| Compound | Functional | Mass density [g/cm^3] |
|---|---|---|
| amorphous Te92La8 oxynitride with 19% N | an ML model of a learned potential | 4.85 |
| amorphous Sb8Ga7Se62Te23 | an ML model of a learned potential | 4.91 |
| glassy Ge0.08Si0.16Te0.76 | an ML model of a learned potential | 4.88 |
| amorphous Sc38Al36Ta26 oxide | an ML model of a learned potential | 4.96 |